The numbers that follow are not calculations or measurements: all are machine-learned estimates of what the specified method would give. Some random noise has been added.

For a system consisting of Y (hcp) on Ge(111) with an interstitial Ti atom at the interface (remark: an idealized interface), the ML-r2SCAN interfacial segregation energy (energy at the preferred interface site, taking the semiconductor interior as zero) is -3.3 eV.
In the case of the Cu(001)/Al-ended V2AlC(0001) (211 MAX structure) boundary decorated with 9.9 C atoms per square nanometre (remark: this method has passed no lab check, and failed one on pairs that react), the relaxed work of separation (impurity left on the energetically preferred surface) from ML-r2SCAN+rVV10 is 1.94 J/m2.
What does ML-r2SCAN give for the segregation energy per dopant atom of one Ru atom in an interstitial position at the buried interface of Cd (hcp)-covered Si(111) (remark: an idealized interface)? about -1.2 eV.
For a system consisting of one H atom in place of a host O atom next to a vacancy on the Ti sublattice in anatase TiO2, the ML-HSE06 binding energy (energy released when two neutral defects form a neutral pair) is 3.5 eV.
Within the ML-HSE06 approximation, the pair binding strength (energy by which the neutral pair lies below its separate neutral constituents) for the Al_i defect immediately neighbouring a single Cd atom replacing Ge in Ge takes the value about 2.1 eV.
Property: separation energy per unit area (after relaxation, impurity kept on the side that minimizes the energy); system: Tl(0001) bonded to ζ-Fe2N-type W2C(101) with B impurities at 2.4e14 cm⁻² in between (remark: this method has passed no lab check, and failed one on pairs that react); ML-r2SCAN+rVV10 value: about 1.4 J/m².
In the case of a film of Rh(001) on In2O3(110) (bixbyite structure) with C at a coverage of 0.89 ML at the interface (remark: not checked against measurements), the relaxed separation work (lower of the values for leaving the impurity on the film or on the substrate) from ML-r2SCAN is 1.3 J/m2.
